{"compound": "triclinic Tl3V3Te10", "space_group": "P-1, no. 2", "method": "ML-DFT (r2SCAN)", "hole mass [m0]": 1.65}
{"compound": "orthorhombic RbInSeSF12", "space_group": "Pmn21, no. 31", "method": "ML-DFT (r2SCAN)", "hole mass [m0]": 13.6}
{"compound": "rhombohedral BaSrPrNbO6", "space_group": "R-3c, no. 167", "method": "ML-r2SCAN+rVV10", "hole mass [m0]": 2.81}
{"compound": "monoclinic C15H20FNO3", "space_group": "P21, no. 4", "method": "ML-r2SCAN+rVV10", "hole mass [m0]": 13.4}
{"compound": "Bi2MnHfS6", "space_group": "Pbcn", "method": "ML-HSE06 with spin-orbit coupling where it matters, averaged at 300 K, over all directions", "HSE06 mean hole effective mass mh* [m0]": 2.09}
{"compound": "KZnGaH6", "space_group": "Imma", "method": "ML-DFT (r2SCAN)", "hole mass [m0]": 0.93}
{"compound": "monoclinic CaSnO3", "space_group": "C2/m, no. 12", "method": "ML-DFT (r2SCAN)", "hole mass [m0]": 4.0}
{"compound": "monoclinic RbLiTiF6", "space_group": "P21/c, no. 14", "method": "ML-DFT (r2SCAN)", "hole mass [m0]": 29.1}
{"compound": "orthorhombic YGdAuSe3", "space_group": "Cmcm, no. 63", "method": "ML-r2SCAN+rVV10", "hole mass [m0]": 0.77}
{"compound": "tetragonal Cs2(HF2)F2", "space_group": "P4/mmm, no. 123", "method": "ML-DFT (r2SCAN)", "hole mass [m0]": 12.8}
{"compound": "Tl(BrO3)2", "space_group": "P1", "method": "ML-DFT (r2SCAN)", "hole mass [m0]": 5.5}
{"compound": "tetragonal NdSF", "space_group": "P4/nmm, no. 129", "method": "ML-DFT (r2SCAN)", "hole mass [m0]": 0.77}
{"compound": "tetragonal Rb2SiCl5F", "space_group": "I4mm, no. 107", "method": "ML-r2SCAN+rVV10", "hole mass [m0]": 1.91}
{"compound": "triclinic Ba4Lu6BiBSe16", "space_group": "P1, no. 1", "method": "ML-DFT (r2SCAN)", "hole mass [m0]": 1.79}
{"compound": "C2H12CuN8O8", "space_group": "C2/c", "method": "ML-r2SCAN+rVV10", "hole mass [m0]": 17.0}
{"compound": "rhombohedral TlInBi2F8", "space_group": "R-3, no. 148", "method": "ML-r2SCAN+rVV10", "hole mass [m0]": 5.6}
{"compound": "Mg4O3(OH)2", "space_group": "P-3m1", "method": "ML-r2SCAN+rVV10", "hole mass [m0]": 3.13}
{"compound": "monoclinic BaSn5Te6", "space_group": "C2/m, no. 12", "method": "ML-r2SCAN+rVV10", "hole mass [m0]": 0.144}
{"compound": "trigonal TlCrVCl6", "space_group": "P312, no. 149", "method": "ML-r2SCAN+U+rVV10", "hole mass [m0]": 7.7}
{"compound": "monoclinic CsThS2F", "space_group": "P21/m, no. 11", "method": "ML-r2SCAN+rVV10", "hole mass [m0]": 3.5}
{"compound": "Ag2BiAlO4", "space_group": "P-3m1", "method": "ML-DFT (r2SCAN)", "hole mass [m0]": 1.47}
{"compound": "TlAlF4", "space_group": "P4/mmm", "method": "ML-DFT (r2SCAN)", "hole mass [m0]": 1.79}
{"compound": "monoclinic Fr2NaCeBr6", "space_group": "Cm, no. 8", "method": "ML-r2SCAN+U+rVV10", "hole mass [m0]": 36}
{"compound": "triclinic C15H13FCl2O3", "space_group": "P-1, no. 2", "method": "ML-r2SCAN+rVV10", "hole mass [m0]": 11.1}
{"compound": "rhombohedral K3NaMnCl6", "space_group": "R-3c, no. 167", "method": "ML-r2SCAN+U+rVV10", "hole mass [m0]": 10.6}
{"compound": "monoclinic ScSiO3", "space_group": "C2/c, no. 15", "method": "ML-DFT (r2SCAN)", "hole mass [m0]": 3.20}
{"compound": "Ag2InBSe4", "space_group": "I-4", "method": "ML-DFT (r2SCAN)", "hole mass [m0]": 0.84}
{"compound": "orthorhombic AcI3", "space_group": "Cmcm, no. 63", "method": "ML-r2SCAN+rVV10", "hole mass [m0]": 1.01}
{"compound": "orthorhombic Na2S2O6·2H2O", "space_group": "Pnma, no. 62", "method": "ML-DFT (r2SCAN)", "hole mass [m0]": 13.2}
{"compound": "rhombohedral GaSnNbO6", "space_group": "R3m, no. 160", "method": "ML-r2SCAN, averaged at 300 K, over all directions", "average hole effective mass [m0]": 2.39}
{"compound": "CaZrO3", "space_group": "Imma", "method": "ML-DFT (r2SCAN)", "hole mass [m0]": 1.77}
{"compound": "trigonal SrTiV2O8", "space_group": "P-3m1, no. 164", "system": "carriers: holes", "method": "ML-HSE06 with spin-orbit coupling where it matters, averaged at 300 K, over all directions", "HSE06 mean hole effective mass mh* [m0]": 2.01}